## TiBiLaSrO6 in #1, at a temperature of 300 K
ML-r2SCAN+U results
50% thermal conductivity accumulation frequency: 46 cm^-1

## AuVO4 in C2/c, at 300 K
ML-r2SCAN meta-GGA results
50% thermal conductivity accumulation frequency: 44 cm^-1

## Mg7NaRb7P22 in #31, at a temperature of 300 K
ML-r2SCAN+rVV10 results
50% thermal conductivity accumulation frequency: 33 cm^-1

## Sn8WO12(SO4)7 in C2, at 300 K
ML-r2SCAN meta-GGA results
50% thermal conductivity accumulation frequency: 42 cm^-1

## PtPdCd2Mg2O8 in #74, at a temperature of 300 K
ML-r2SCAN meta-GGA results
50% thermal conductivity accumulation frequency: 54 cm^-1

## Ba2Na14O9 in #147, at a temperature of 300 K
ML-r2SCAN meta-GGA results
50% thermal conductivity accumulation frequency: 44 cm^-1

## HgSc2O4 in #12, at a temperature of 300 K
ML-r2SCAN meta-GGA results
50% thermal conductivity accumulation frequency: 61 cm^-1

## Ca2SrSb2 in #38, at a temperature of 300 K
ML-r2SCAN+rVV10 results
50% thermal conductivity accumulation frequency: 43 cm^-1

## strontium gallate in #14, at a temperature of 300 K
ML-r2SCAN meta-GGA results
50% thermal conductivity accumulation frequency: 42 cm^-1

## K2LiO5 in I4/m, at 300 K
ML-r2SCAN meta-GGA results
50% thermal conductivity accumulation frequency: 55 cm^-1

## Sr2BeGe2O7 in P-421m, at 300 K
ML-r2SCAN meta-GGA results
50% thermal conductivity accumulation frequency: 50 cm^-1

## SrThAs2O8 in #8, at a temperature of 300 K
ML-r2SCAN meta-GGA results
50% thermal conductivity accumulation frequency: 47 cm^-1

## BaBAsO5 in #144, at a temperature of 300 K
ML-r2SCAN meta-GGA results
50% thermal conductivity accumulation frequency: 63 cm^-1

## Cu2MgMnTe4 in I-42m, at 300 K
ML-r2SCAN+rVV10 results
50% thermal conductivity accumulation frequency: 27 cm^-1

## GdCu3(OH)6Cl3 in R3, at 300 K
ML-r2SCAN meta-GGA results
50% thermal conductivity accumulation frequency: 42 cm^-1

## SbPO5 in #19, at a temperature of 300 K
ML-r2SCAN meta-GGA results
50% thermal conductivity accumulation frequency: 63 cm^-1